Surrogate-model predictions

ML-predicted HSE06 run on monoclinic HfO2, nearest-neighbor pair of a carbon atom at an interstitial site and silicon on the hafnium site finished: fixed-charge binding energy (q = +4) = 2.3 eV
estimated HSE06 run on bulk 2H-WSe2, nearest-neighbor pair of interstitial Li and C replacing a Se atom finished: binding energy when E_F lies at mid-gap = 0.9 eV